Q: What does ML-r²SCAN+U give for RbCr(SO$_{4}$)$_{2}$ in P$\bar{3}$?
A: The formation energy is -1.93 eV per atom.

Task: estimate the ML model of a dielectric-dependent hybrid + spin-orbit coupling result for β-Ga2O3/β-Al0.5In0.5GaO3 on β-Al0.25Ga1.75O3(−201) (remark: this method failed a lab check).
Answer: electron barrier from the first layer into the second 0.07 eV

Q: What does ML-r²SCAN+rVV10 give for the Pt$_{3}$Sn(111)/SnSe monolayer junction?
A: The unrelaxed work of separation is 1.59 J/m².

Q: What does an ML model of the study of a defect (r²SCAN, against HSE06's band edges) give for hydrogen in an interstitial position (H$_{i}$) in Y$_{3}$IrO$_{6}$ in R$\bar{3}$ (remark: further charges may be stable)?
A: The defect's formation energy in mid-gap, under the growth that favours it is 1.74 eV.

Q: What does ML-r²SCANh give for Ca$_{2}$CdTeO$_{6}$ in R$\bar{3}$?
A: The static dielectric constant is 14.1.

Task: estimate the ML-evGW0 result for C$_{17}$H$_{19}$N in P$\bar{1}$.
Answer: predicted band gap 5.73 eV

Q: What does ML-r²SCAN+rVV10, quasi-harmonic to first order give for AcCuSb$_{2}$ in Cmc2$_{1}$?
A: The mean linear thermal expansion at 300 K by r2SCAN is 13.9 10⁻⁶/K.

Task: estimate the ML-r²SCAN+rVV10 result for Ga$_{2}$GeTe$_{3}$ in R3m.
Answer: predicted band gap 0.31 eV

Q: What does ML-r2SCAN give for amorphous 37.3In$_{2}$O$_{3}$·21.4Ga$_{2}$O$_{3}$·41.3SnO$_{2}$ (remark: a learned potential made the glass)?
A: The static dielectric constant is 14.8.

Task: estimate the ML-r2SCAN result for Ag2PtGaF6 in P41212.
Answer: electronic permittivity 3.63

Task: estimate the ML-r²SCAN+rVV10 with HSE06 band edges result for an InTe(100)/hexagonal BN(0001) Schottky contact (remark: this method failed a lab check).
Answer: electron barrier 3.02 eV

Q: What does ML-r2SCAN give for an amorphous SiO$_{2}$/HfO$_{2}$ stack with an oxide layer whose cations are 50% polonium and 50% yttrium at a combined areal density of 3.6×10¹⁴ cm⁻² (remark: a learned potential made the glass; this method failed a lab check; the HfO2 is largely crystalline)?
A: The threshold shift is -0.736 V.